Machine-learning estimates, not calculations

estimated HSE06 predicts that the V_Hf-Ni_i pair in baddeleyite-type HfO2 (remark: shallow levels aren't counted) has a position of the -1/-2 level above the VBM of 1.97 eV.